Estimates, from a fitted model

# ML-estimated Debye θ [K]; ML-estimated thermal conductivity κ [W/(m K)]; ML-estimated highest phonon frequency [cm⁻¹]
Co₂Si₀.₉₇Ge₀.₀₃Mo, 410, 17.9, 308
Sr₃Rh₄Se₁₃, 211, 1.89, 253
TmBiPt, 207, 2.54, 151
Ti₂.₂Cu₂Sn₀.₈, 348, 6.3, 303
Ba₄Tl₂Ni₂HgO₁₀, 258, 1.39, 622
Gd₂ZnNiO₅, 389, 2.65, 705
Cr₁₁Ge₈, 440, 2.38, 313
As₅Ba₅In₄, 186, 1.08, 185
Ho₂BiFe, 196, 3.21, 182
Mg3Sb1.98Te0.02, 227, 1.59, 249
SiCoC, 663, 32.1, 687
ZnInAgSe₃ (F-43m), 195, 0.91, 233
Ti₅Sn₂Ga, 371, 4.47, 328
Cu₀.₀₅GaAg₀.₉₅Te₂, 183, 1.53, 210
Ba₂InBiO₆, 402, 4.47, 668
Y3Si6Pt4, 346, 10.0, 421